Surrogate-model predictions

| formula | method | remark | result |
|---|---|---|---|
| Ca(001)/MoN(10−11) interface | ML-estimated r²SCAN+rVV10 | this method has passed no lab check, and failed one on pairs that react | work of separation (WoS) 2.7 J/m² |
| PdTe2(0001) (P-3m1) on LaOCl(001) (P4/nmm) | ML-estimated r²SCAN+rVV10 | this method failed a lab check: work of separation | work of interfacial separation 0.22 J/m² |
| CuAl2(101) (I4/mcm) on RbBr(100) (Fm-3m) | ML-estimated r²SCAN+rVV10 | this method failed a lab check: work of separation | work of interfacial separation 0.26 J/m² |
| Ba2PdF6(100) (Cmce) on Zn2SnO4(001) (Imma) [spinel (100)] | ML-estimated r²SCAN+rVV10 | - | work of interfacial separation 1.14 J/m² |
| Ba3V2O8(0001) (R-3m) on MgAl2O4(111) (Fd-3m) | ML-estimated r²SCAN+rVV10 | - | work of interfacial separation 2.3 J/m² |
| PtCoO2(01-12) (R-3m) on HfS2(0001) (P-3m1) | ML-estimated r²SCAN+rVV10 | this method failed a lab check: work of separation | work of interfacial separation 0.71 J/m² |
| BaMoO3(111) (Pm-3m) on Na2O(111) (Fm-3m) | ML-estimated r²SCAN+rVV10 | this method failed a lab check: work of separation | work of interfacial separation 0.76 J/m² |
| P-6m2 WN(10-10) on I4/mmm TaNi2(110) | ML-estimated r²SCAN+rVV10 | - | work of interfacial separation 2.89 J/m² |
| P-3m1 Ta2C(01-11) on P63/mmc Ru(10-11) | ML-estimated r²SCAN+rVV10 | - | work of interfacial separation 5.07 J/m² |
| Ga(010)/TiSi(210) interface | ML-estimated r²SCAN+rVV10 | this method has passed no lab check, and failed one on pairs that react | work of separation (WoS) 2.01 J/m² |
| Ru(0001)/CaZrO3(001) interface | ML-estimated r²SCAN+rVV10 | this method failed a lab check: a work of adhesion's change between two substrates | work of separation (WoS) 1.72 J/m² |
| W(110) (Im-3m) on Mg2Sn(110) (Fm-3m) | ML-estimated r²SCAN+rVV10 | this method failed a lab check: work of separation | work of interfacial separation 2.57 J/m² |
| W(100) (Pm-3n) on Fe(110) (Im-3m) | ML-estimated r²SCAN+rVV10 | - | work of interfacial separation 5.25 J/m² |
| Na(110) (Im-3m) on ZnGeAs2(110) (I-42d) | ML-estimated r²SCAN+rVV10 | this method failed a lab check: work of separation | work of interfacial separation 1.29 J/m² |
| Ni2In3(01-11) (P-3m1) on Co2FeAl(100) (Fm-3m) | ML-estimated r²SCAN+rVV10 | - | work of interfacial separation 2.84 J/m² |
| YNi2(111) (Fd-3m) on TiTe2(0001) (P-3m1) | ML-estimated r²SCAN+rVV10 | - | work of interfacial separation 1.92 J/m² |
| LaSF(001) (P4/nmm) on Ba3In2O6(001) (I4/mmm) | ML-estimated r²SCAN+rVV10 | - | work of interfacial separation 1.12 J/m² |
| Ag3Sn(001) (Pmmn) on RbDyS2(10-11) (R-3m) | ML-estimated r²SCAN+rVV10 | this method failed a lab check: work of separation | work of interfacial separation 0.64 J/m² |
| CuAu(101)/BaWO4(101) interface | ML-estimated r²SCAN+rVV10 | this method failed a lab check: a work of adhesion's change between two substrates | work of separation (WoS) 0.51 J/m² |
| Co2AlSi2(0001) (P-3m1) on TlSbTe2(0001) (R-3m) | ML-estimated r²SCAN+rVV10 | this method failed a lab check: work of separation | work of interfacial separation 0.47 J/m² |
| Rh2P(111) (Fm-3m) on Nb3Te(111) (Pm-3n) | ML-estimated r²SCAN+rVV10 | - | work of interfacial separation 3.67 J/m² |
| TaON(100) (P21/c) on YTaO4(001) (P2/c) | ML-estimated r²SCAN+rVV10 | - | work of interfacial separation 2.58 J/m² |
| Ta2Se3(10-1) (P21/m) on InTaO4(010) (P2/c) | ML-estimated r²SCAN+rVV10 | this method failed a lab check: work of separation | work of interfacial separation 0.4 J/m² |
| Pd(111)/PtSi(011) interface | ML-estimated r²SCAN+rVV10 | this method has passed no lab check, and failed one on pairs that react | work of separation (WoS) 3.69 J/m² |
| K(111) (Im-3m) on Er(0001) (P63/mmc) | ML-estimated r²SCAN+rVV10 | - | work of interfacial separation 0.7 J/m² |
| BaAg2(011) (Imma) on AuI(001) (P42/ncm) | ML-estimated r²SCAN+rVV10 | this method failed a lab check: work of separation | work of interfacial separation 0.73 J/m² |
| Y2C(0001) (R-3m) on Cu3Ge(001) (Pmmn) | ML-estimated r²SCAN+rVV10 | - | work of interfacial separation 2.76 J/m² |
| R-3m BaGeF6(01-12) on Fm-3m SrCl2(110) | ML-estimated r²SCAN+rVV10 | - | work of interfacial separation 0.63 J/m² |
| HfH2(101) (I4/mmm) on SrNb4O6(001) (P4/mmm) | ML-estimated r²SCAN+rVV10 | - | work of interfacial separation 1.45 J/m² |
| TiN(001)/YSi(111) interface | ML-estimated r²SCAN+rVV10 | this method has passed no lab check, and failed one on pairs that react | work of separation (WoS) 1.24 J/m² |
| Fm-3m TiC(100) on P63/mmc WB2(10-12) | ML-estimated r²SCAN+rVV10 | - | work of interfacial separation 2.65 J/m² |
| Sc(0001)/Pt-ended PtCoO2(0001) interface | ML-estimated r²SCAN+rVV10 | this method has passed no lab check, and failed one on pairs that react | work of separation (WoS) 7.01 J/m² |